Estimated by a model fitted to DFT

{"formula": "ZrO2", "case": "Zr-site Mg with an adjacent Zr vacancy carrying total charge -6, tetragonal", "xc": "ML-estimated HSE06", "migration enthalpy [eV]": 2.67}
{"formula": "ZnTe", "sg": "F-43m", "case": "Se_Te with a neighbouring V_Te [+2], zinc-blende", "xc": "estimated HSE06", "energy barrier for diffusion (excluding formation) [eV]": 1.5}
{"formula": "C", "case": "Y(i), q = +1, diamond-cubic", "xc": "ML-HSE06", "migration energy [eV]": 2.75}
{"formula": "wurtzite BeO", "case": "mobile interstitial Mo carrying total charge +2", "xc": "ML-predicted HSE06", "energy barrier for diffusion (excluding formation) [eV]": 2.07}